C11H7Cl2BrS (space group P2_1) by ML-r2SCAN+rVV10 shifted to the HSE06 gap => Abbe number (νd) 17.0